Machine-learning estimates for materials that may not exist (not first-principles results)

Sn4IrC3 [No. 7] by ML-DFT (r2SCAN) -> formation energy from the elements 0.03 eV atom⁻¹